Surrogate-model predictions

estimated HSE06 predicts that the nearest-neighbour configuration of a single O interstitial and Se at a site normally held by O in α-Al2O3 (remark: shallow levels aren't counted) has a +2/+1 charge-state transition energy above the VBM of 1.66 eV.
ML-predicted HSE06 gives the nearest-neighbour pair of a single Se atom replacing C and the C-on-Si substitution in beta-SiC (remark: shallow levels aren't counted) a +2/+1 charge-state transition energy above the VBM of 1.66 eV.